Within ML-r2SCAN+rVV10, a TaC(100) contact to single-layer MoSi2N4 is found to have a unrelaxed work of separation of 0.48 J/m².